* Al₀.₈La₀.₂O₁.₀₉N₀.₂₇ gate dielectric on 4H-SiC: ML-r2SCAN with hybrid band edges (remark: a learned potential made the glass; this method failed a lab check) band offset CBM(Al₀.₈La₀.₂O₁.₀₉N₀.₂₇) − CBM(4H-SiC) 0.8 eV
* Y₀.₈Si₀.₂O₁.₆ gate dielectric on Si: ML-r2SCAN with hybrid band edges (remark: a learned potential made the glass; this method failed a lab check) band offset CBM(Y₀.₈Si₀.₂O₁.₆) − CBM(Si) 2.0 eV
* amorphous Al0.7Ti0.3O1.2As0.3 on GaP: ML-r2SCAN with hybrid band edges (remark: a learned potential made the glass; this method failed a lab check) band offset CBM(Al₀.₇Ti₀.₃O₁.₂As₀.₃) − CBM(GaP) 0.8 eV
* Hf₀.₉Ni₀.₁O₁.₉ gate dielectric on SiGe: ML-r2SCAN with hybrid band edges (remark: a learned potential made the glass; this method failed a lab check) band offset CBM(Hf₀.₉Ni₀.₁O₁.₉) − CBM(SiGe) 1.9 eV
* Tm₂O₃ gate dielectric on MoTe₂ monolayer: ML-r2SCAN with hybrid band edges (remark: a learned potential made the glass; this method failed a lab check; 4f levels left out) band offset CBM(Tm₂O₃) − CBM(MoTe₂) 2.6 eV
* NdDyO₃ gate dielectric on Si: ML-r2SCAN with hybrid band edges (remark: a learned potential made the glass; this method failed a lab check; 4f levels left out) band offset CBM(NdDyO₃) − CBM(Si) 1.6 eV
* La₂Si₂O₇ gate dielectric on MoS₂ monolayer: ML-r2SCAN with hybrid band edges (remark: a learned potential made the glass; this method failed a lab check) band offset CBM(La₂Si₂O₇) − CBM(MoS₂) 3.4 eV
* Ho₀.₆Ta₀.₄O₁.₉ gate dielectric on Ge: ML-r2SCAN with hybrid band edges (remark: a learned potential made the glass; this method failed a lab check; 4f levels left out) band offset CBM(Ho₀.₆Ta₀.₄O₁.₉) − CBM(Ge) 2.4 eV